A fitted model's guesses (not first-principles results):

With ML-r2SCAN meta-GGA, we obtain for K₄MgW₃O₁₂ (space group P-1) a hole mass of 25.9 m_e. Calculations on C₈H₄CrN₂OTl (space group P2₁/c) with ML-r²SCAN+rVV10 yield a hole mass of 8.9 m_e. With ML-r2SCAN meta-GGA, we obtain for SrY₂O₄ (space group Fd-3m) a hole mass of 2.29 m_e. With ML-r2SCAN meta-GGA, we obtain for Ag2MgF8 (space group P21/c) a hole mass of 5.8 m_e. Calculations on Cd5(AsO4)3Br (space group P63/m) with ML-r2SCAN meta-GGA yield a hole mass of 2.42 m_e. Calculations on Se18H11F (space group P21) with ML-r²SCAN+rVV10 yield a hole mass of 3.7 m_e. Calculations on Ag₂Sb₂S₅ (space group P-1) with ML-r2SCAN meta-GGA yield a hole mass of 0.85 m_e. With ML-r2SCAN meta-GGA, we obtain for Mg₃In₂O₆ (space group P2₁/m) a hole mass of 2.43 m_e. With ML-r²SCAN+rVV10, we obtain for C₁₅H₁₈O₃S₂ (space group Cc) a hole mass of 11.7 m_e. Calculations on GaSiSe (space group P-4) with ML-r²SCAN+rVV10 yield a hole mass of 0.46 m_e. Calculations on MgBeTe2 (space group Pna21) with ML-r²SCAN+rVV10 yield a hole mass of 0.74 m_e. With ML-r2SCAN meta-GGA, we obtain for SrMgSe2 (space group P21/c) a hole mass of 1.00 m_e. With ML-r2SCAN meta-GGA, we obtain for Li3AlGeO5 (space group Amm2) a hole mass of 3.3 m_e. Calculations on Ca₄Ti₃SnMn₄O₂₀ (space group P-1) with ML-r2SCAN meta-GGA yield a hole mass of 6.0 m_e. Calculations on Ag₃Sb₂ScS₆ (space group C2/m) with ML-r2SCAN meta-GGA yield a hole mass of 0.34 m_e. With ML-r²SCAN+U, we obtain for MgMn₂V₅Ni₃O₁₇ (space group P-1) a hole mass of 11.8 m_e.